Estimates, from a fitted model

# ML-estimated thermal conductivity [W/m·K]
Zn0.98Lu0.02O 24
ZrP2Pd4 7.0
Ca4SmAl3O10 1.9
Cd0.53Hg0.47Te 1.2
Ca0.85Sr0.15F2 4.5
orthorhombic BaAg2SiSe4 [I222] 0.48
cubic P3Pd [Im-3] 9
CsAg3Te2 0.24
orthorhombic Mg4P2O9 [Pnma] 5.0
Ga0.22In0.78P 16
Mg3GeNiO6 4.5
orthorhombic Ti2S5Fe [Cmcm] 1.9
YMn4Sn8 7.5
CaSe3 1.3
Cr2Si3 9
YbAl2P2 5.4